Estimates for ideal, clean interfaces

We ran ML-predicted r2SCAN+rVV10 on P4/mmm BaNb4O6(100) on Pnma LaAsTe(001) (remark: this method failed a lab check: work of separation) and found that its work of separation is 2.06 J/m².
We ran ML-predicted r2SCAN+rVV10 on Fd-3m LiGa(110) on P42/mnm SnO2(110) (remark: this method failed a lab check: work of separation) and found that its work of separation is 1.85 J/m².
When a Pd3Te2(010)/TbN(100) junction is calculated with ML-predicted r2SCAN+rVV10 (remark: this method failed a lab check: work of separation), the work of separation is 1.68 J/m².
When R-3m As(0001) on Fm-3m LaBi(100) is calculated with ML-predicted r2SCAN+rVV10, the work of separation is 0.61 J/m².
When an InP(110)/NbFeSb(110) junction is calculated with ML-predicted r2SCAN+rVV10, the work of separation is 2.5 J/m².
We ran ML-predicted r2SCAN+rVV10 on a Ni5Ge3(100)/MoP(10-11) junction and found that its work of separation is 3.72 J/m².
We ran ML-predicted r2SCAN+rVV10 on Pmmn CuTe(001) on Pnma SrZnO2(001) (remark: this method failed a lab check: work of separation) and found that its work of separation is 0.46 J/m².
When a ZnV2O6(001)/Li2CN2(101) junction is calculated with ML-predicted r2SCAN+rVV10, the work of separation is 1.12 J/m².
We ran ML-predicted r2SCAN+rVV10 on a Co2MnGa(110)/ScVO4(101) junction (remark: this method failed a lab check: work of separation) and found that its work of separation is 1.2 J/m².
We ran ML-predicted r2SCAN+rVV10 on a CuS2(110)/Ni2B(101) junction and found that its work of separation is 2.4 J/m².
When a Ni2Si(100)/Pt3Ge2(100) junction is calculated with ML-predicted r2SCAN+rVV10, the work of separation is 3.54 J/m².
We ran ML-predicted r2SCAN+rVV10 on a Ba3SnO(100)/Rb2PtC2(10-10) junction (remark: this method failed a lab check: work of separation) and found that its work of separation is 0.62 J/m².